crystal  symmetry  functional  distance to the next conduction band [eV]
Ba<sub>6</sub>Sb<sub>2</sub>AsN  P2<sub>1</sub>/c  ML-r2SCAN+rVV10  0.08